Predictions of a model fitted to DFT for materials that may not exist (not first-principles results).

We ran ML-r2SCAN+rVV10 on Hf2FeNiBi2 (I-42d) and found that its directionally averaged lattice thermal conductivity κl at 300 K for a monoisotopic composition (Peierls–Boltzmann equation, r2SCAN) is 11.6 W m-1 K-1.

We ran ML-r2SCAN+rVV10 on YSCl (P21/c) (temperature: 300) and found that its directionally averaged lattice thermal conductivity κl at 300 K for a monoisotopic composition (Peierls–Boltzmann equation, r2SCAN) is 2.91 W m-1 K-1.

When FeKRuO6 (P-31c) (at 300 K) is calculated with ML-r2SCAN, the lattice thermal conductivity κ_pure of isotopically pure material is 3.4 W m-1 K-1.

We ran ML-r2SCAN on Ba3Cr2S6 (R-3c) (at 300 K) and found that its lattice thermal conductivity κ_pure of isotopically pure material is 2.14 W m-1 K-1.

When MgFe2O4 (P2/c) (at 300 K) is calculated with ML-r2SCAN, the lattice thermal conductivity κ_pure of isotopically pure material is 15.0 W m-1 K-1.

When GeSe (P3221) is calculated with ML-r2SCAN+rVV10, the directionally averaged lattice thermal conductivity κl at 300 K for a monoisotopic composition (Peierls–Boltzmann equation, r2SCAN) is 2.88 W m-1 K-1.

We ran ML-r2SCAN on Ba3InGaN4 (R3c) (at 300 K) and found that its lattice thermal conductivity κ_pure of isotopically pure material is 1.71 W m-1 K-1.

We ran ML-r2SCAN on BiSb3Te6 (Cm) (at 300 K) and found that its lattice thermal conductivity κ_pure of isotopically pure material is 1.17 W m-1 K-1.

We ran ML-r2SCAN on LaAl3CuPN6 (Cm) and found that its directionally averaged lattice thermal conductivity κl at 300 K for a monoisotopic composition (Peierls–Boltzmann equation, r2SCAN) is 11.1 W m-1 K-1.

When AuB3N4 (P63mc) (temperature: 300) is calculated with ML-r2SCAN, the directionally averaged lattice thermal conductivity κl at 300 K for a monoisotopic composition (Peierls–Boltzmann equation, r2SCAN) is 63 W m-1 K-1.

We ran ML-r2SCAN+rVV10 on CsRbHgSnTe4 (P-42c) and found that its directionally averaged lattice thermal conductivity κl at 300 K for a monoisotopic composition (Peierls–Boltzmann equation, r2SCAN) is 0.51 W m-1 K-1.

When FeSbO4 (I41/amd) is calculated with ML-r2SCAN, the directionally averaged lattice thermal conductivity κl at 300 K for a monoisotopic composition (Peierls–Boltzmann equation, r2SCAN) is 5.8 W m-1 K-1.

We ran ML-r2SCAN on HfZr2N4 (C2/m) (at 300 K) and found that its lattice thermal conductivity κ_pure of isotopically pure material is 11.1 W m-1 K-1.

We ran ML-r2SCAN on Aurivillius-phase CaBi2Ta2O9 (Cmc21) and found that its directionally averaged lattice thermal conductivity κl at 300 K for a monoisotopic composition (Peierls–Boltzmann equation, r2SCAN) is 1.58 W m-1 K-1.

When Ge2Bi2Te3S3 (R-3) (at 300 K) is calculated with ML-r2SCAN+rVV10, the lattice thermal conductivity κ_pure of isotopically pure material is 1.61 W m-1 K-1.

When ScTeI (C2/m) (at 300 K) is calculated with ML-r2SCAN+rVV10, the lattice thermal conductivity κ_pure of isotopically pure material is 2.74 W m-1 K-1.

When Y2Al3Zn3P3Se6 (P-1) (temperature: 300) is calculated with ML-r2SCAN, the directionally averaged lattice thermal conductivity κl at 300 K for a monoisotopic composition (Peierls–Boltzmann equation, r2SCAN) is 2.85 W m-1 K-1.

When NbV2MoCl4O5 (R3m) (at 300 K) is calculated with ML-r2SCAN+U, the lattice thermal conductivity κ_pure of isotopically pure material is 11.3 W m-1 K-1.

We ran ML-r2SCAN+rVV10 on LaInSe2 (Cm) (at 300 K) and found that its lattice thermal conductivity κ_pure of isotopically pure material is 1.65 W m-1 K-1.

When NaBe2GaTe4 (I-42m) (temperature: 300) is calculated with ML-r2SCAN, the directionally averaged lattice thermal conductivity κl at 300 K for a monoisotopic composition (Peierls–Boltzmann equation, r2SCAN) is 3.5 W m-1 K-1.

We ran ML-r2SCAN+rVV10 on ZnCd2S3 (Cmc21) and found that its directionally averaged lattice thermal conductivity κl at 300 K for a monoisotopic composition (Peierls–Boltzmann equation, r2SCAN) is 8.1 W m-1 K-1.

We ran ML-r2SCAN on In6Si6As9P5 (C2/m) (temperature: 300) and found that its directionally averaged lattice thermal conductivity κl at 300 K for a monoisotopic composition (Peierls–Boltzmann equation, r2SCAN) is 9.6 W m-1 K-1.

When SrCaSn4O10 (Pmn21) is calculated with ML-r2SCAN, the directionally averaged lattice thermal conductivity κl at 300 K for a monoisotopic composition (Peierls–Boltzmann equation, r2SCAN) is 4.0 W m-1 K-1.

We ran ML-r2SCAN on Cu2GeO5 (C2/c) and found that its directionally averaged lattice thermal conductivity κl at 300 K for a monoisotopic composition (Peierls–Boltzmann equation, r2SCAN) is 10.9 W m-1 K-1.